Approximate values: calculated results with some random noise added.

Modelling In0.4375Ga0.5625As0.75Sb0.25/In0.375Al0.0625Ga0.5625As0.5625Sb0.4375 (substrate: InP(001)) with approximate HSE06 with spin–orbit coupling, one finds that the CBO (In0.375Al0.0625Ga0.5625As0.5625Sb0.4375 − In0.4375Ga0.5625As0.75Sb0.25) is about 0.09 eV.
If approximate DFT-HSE06 is used for Zn-site Na complexed with Zn-site Ag in zinc-blende ZnS, the resulting (0/-1) level's depth below the conduction band minimum is about 3.03 eV.
Estimated VBO (WSe2 − ZrSSe) for ZrSSe on WSe2 (remark: this method failed a lab check: barrier for holes) (approximate r2SCAN+rVV10 with HSE06 band edges): 0.93 eV.
Q: What is the approximate r2SCAN+rVV10 with HSE06 band edges CBO (BaCu2O2 − ZnSe) for tetragonal BaCu2O2(001) on cubic ZnSe(100)? A: 0.4 eV.
Based on approximate r2SCAN+rVV10, the interfacial work of separation for P63/mmc MnTe(0001) on P-3m1 La2O2Se(0001) is estimated at 0.0 J/m².
Using approximate PBE0, we find that the (+1/0) level relative to the valence band maximum for Ta on Hf's site next to Y on Hf's site in HfZrO4 (Pc, an ordered alloy) is 1.03 eV.
We report the approximate DFT-HSE06 E_bind (neutral pair from neutral constituents, positive = bound) for O-site N complexed with O-site N in alpha-quartz germania as about 1.26 eV.
Next is LaPd5 deposited on c-BN(110) (remark: this method failed its lab check), where approximate r2SCAN with HSE06 band edges puts the E_c − E_F at the interface at about 2.8 eV.
The approximate DFT-HSE06 number for the E_bind (neutral pair from neutral constituents, positive = bound) of a Hf vacancy defect complexed with O-site F in m-hafnia (remark: the host may rearrange around F_O–v_Hf(0); the host may rearrange around v_Hf(0)) is 4.7 eV.
Property: E_bind (neutral pair from neutral constituents, positive = bound); system: Si-site Sb complexed with Si-site Sb in zinc-blende SiGe (an ordered alloy); approximate DFT-HSE06 value: -0.47 eV.
This section concerns 1L PbI2 supported on PtTe, whose energy per unit area to separate the interface into unrelaxed slabs in approximate r2SCAN+rVV10 is about 0.30 J/m².
Checked the approximate r2SCAN+rVV10 with HSE06 band edges E_c − E_F at the interface for Cu(111) on HfO2(210) (polar orthorhombic hafnia structure) and got about 2.22 eV.
For the solute-vacancy binding energy (positive = attractive) for the Ge–vacancy pair moving on the Ni sublattice in nickel, the approximate DFT-r2SCAN value is about 0.20 eV.
Our approximate DFT-r2SCAN estimate of the solute-vacancy binding energy (positive = attractive) for the Co–vacancy pair moving on the Pt sublattice in platinum (remark: In r2SCAN the guest polarises the host, so that the supercell has 24 Bohr magnetons at the lowest form, and 20 at the saddle; The program warned of saddle_point at the lowest form or on the highest hop, so an electronic state may not be the lowest) is about -0.04 eV.
